A machine-learned model estimated all of the following values to approximate the stated functional; they are not calculations or measurements. Some random noise has been added.

Based on ML-predicted HSE06, the complex binding energy (sum of the two neutral formation energies minus that of the neutral pair) for one Au atom in an interstitial position immediately neighbouring Pt at a site normally held by Ga in GaN (P63mc) is estimated at 2.6 eV.
In the case of the H_i defect attached to a single AlV defect in Ge (Fd-3m), the neutral-interstitial binding energy from ML-predicted HSE06 is 2.12 eV.
Based on ML-predicted r2SCAN+rVV10, the interfacial work of separation (both surfaces relaxed, impurity retained by the one that binds it more strongly) for the Nb(110)/ZrO2(100) (polar orthorhombic hafnia structure) junction incorporating O at an areal density of 6.5 nm^-2 (remark: this method failed a lab check: a work of adhesion's change between two substrates) is estimated at 2.1 J/m2.
For NiAl(110) on SrO-ended cubic perovskite-type SrTiO3(001) with 7.7e14 N atoms per square centimetre trapped beneath the film (remark: not checked against measurements), ML-predicted r2SCAN gives the interfacial work of separation (both surfaces relaxed, impurity retained by the one that binds it more strongly) as about 0.6 J/m2.
[ML-predicted HSE06] The neutral-pair binding energy (positive when the pair is more stable than its separate neutral parts) for a complex of the Mn interstitial and substitutional Fe on the Ge site at nearest-neighbour separation in SiGe, ordered as zinc blende (the real alloy is random) is about 1.7 eV.
For an interstitial Fe atom and interstitial F on neighbouring sites in silicon, the pairing energy (isolated neutral defects minus neutral pair, positive if bound) at the ML-predicted HSE06 level of theory is about 0.9 eV.
With the ML-predicted r2SCAN functional, the solute segregation energy (energy with the dopant at its preferred interface site less that with it in the semiconductor) for the amorphous Ta0.7Ga0.3O2.2/Si(001) interface with a substitutional S atom (remark: an idealized interface; a learned potential made the glass) works out to -0.8 eV.
Modelling a complex of the Cl_O substitutional defect and interstitial F at nearest-neighbour separation in CeO2 with ML-predicted HSE06, one finds that the defect-pair binding energy (all species neutral, positive for attraction) is 2.0 eV.
As for a single Si atom replacing Mo and Cl substituting for S in adjacent positions in the monolayer MoS2 lattice, the neutral-state binding energy with ML-predicted HSE06 comes out at 2.4 eV.
Estimated neutral complex binding energy for a single As atom replacing Se adjacent to a vacancy left by a missing Se atom in monolayer MoSe2 (ML-predicted HSE06): 1.76 eV.
The ML-predicted HSE06 number for the binding energy (energy released when two neutral defects form a neutral pair) of a pair of adjacent defects in bulk 2H-WS2 comprising Ni at an interstitial site and Mo occupying one W site is about 1.3 eV.
This section concerns one Fe atom adsorbed on the sheet and an added Ru atom on top of the layer on neighbouring sites in monolayer MoSe2, whose neutral binding energy (referenced to the two isolated neutral defects, positive if pairing is favoured) in ML-predicted HSE06 is 0.88 eV.
With exchange and correlation described by ML-predicted r2SCAN, the relaxed interfacial work of separation for a film of Ir(001) on anti-CdI2-type Nb2C(01-11) with 9.6 atoms/nm² of C at the interface (remark: not checked against measurements) is about 3.7 J/m².
Evaluating the pair binding energy (neutral charge states, negative if unbound) for litharge-type SnO containing Te at a site normally held by O and an interstitial Mo atom as nearest neighbours with ML-predicted HSE06 gives 0.17 eV.
In this work, the energy of segregation (dopant at the optimal interface site minus dopant in the semiconductor) for amorphous Y0.9Hf0.1O1.55 on SiGe3(001) with P substituting for Si at the interface (remark: an idealized interface; a learned potential made the glass) at the ML-predicted r2SCAN level is about -0.4 eV.
